Surrogate-model predictions

| Crystal | Functional | Remark | W_sep [J/m^2] |
|---|---|---|---|
| Ag2O(110) (Pn-3m)/AlGaAs2(112) (P-4m2) [zincblende (110)] | ML-predicted r2SCAN+rVV10 | - | 1.97 |
| MoP(0001) (P-6m2)/Bi2GeTe4(0001) (R-3m) | ML-predicted r2SCAN+rVV10 | this method failed a lab check: work of separation | 2.74 |
| TmAu(110) (Pm-3m)/TiAl(110) (P4/mmm) | ML-predicted r2SCAN+rVV10 | - | 2.38 |
| P6/mmm TaB2(10-11) on P4/mbm V3B2(100) | ML-predicted r2SCAN+rVV10 | - | 4.44 |
| Pnma PtSi(101) on Pm-3m YAg(110) | ML-predicted r2SCAN+rVV10 | - | 2.85 |
| CoB(001) (Pnma)/KCl(100) (Fm-3m) | ML-predicted r2SCAN+rVV10 | this method failed a lab check: work of separation | 0.53 |
| Na(110) on MoN(10−10) | ML-predicted r2SCAN+rVV10 | this method has passed no lab check, and failed one on pairs that react | 1.36 |
| Pm-3m ErMg(111) on Pbcm PbO(100) | ML-predicted r2SCAN+rVV10 | this method failed a lab check: work of separation | 1.4 |
| CoSi2(111) (Fm-3m)/SrIn2O4(101) (Pnma) | ML-predicted r2SCAN+rVV10 | this method failed a lab check: work of separation | 1.62 |
| Nb2Se(100) (C2/m)/CoSn(0001) (P6/mmm) | ML-predicted r2SCAN+rVV10 | - | 2.74 |
| Y2C3(110) (I-43d)/W5Si3(110) (I4/mcm) | ML-predicted r2SCAN+rVV10 | - | 2.78 |
| Na(100) (Im-3m)/NiAs(10-10) (P6_3/mmc) | ML-predicted r2SCAN+rVV10 | - | 1.46 |